Calculated results with some random noise added

Formula, Symmetry, System, Method, Remark, Result
α-Al2O3, R-3c, C on Al's site next to N on O's site, approximate HSE06, C_Al–N_O(-4) has rearranged away from the named sites; C_Al–N_O(-4) may not be converged; the host may rearrange around C_Al–N_O(-4), (3−/4−) level relative to the valence band maximum 7.08 eV
quartz (silica), "P3221, No. 154", C(Si)-v(O) pair, approximate HSE06, C_Si–v_O(0) may not be converged; C_Si–v_O(0) has rearranged away from the named sites, "pair binding energy ((C(Si)–v(O))⁰ from C(Si)⁰ + v(O)⁰, positive = bound) 0.9 eV"
4H-silicon carbide, -, Si(C)-Si(C) pair, approximate HSE06, -, (2+/+) level's depth below the conduction band minimum 2.16 eV
baddeleyite-type hafnium oxide, -, C(O)-Y(Hf) pair, approximate HSE06, -, "pair binding energy ((C(O)–Y(Hf))²⁺ from C(O)³⁺ + Y(Hf)⁻, positive = bound) 1.08 eV"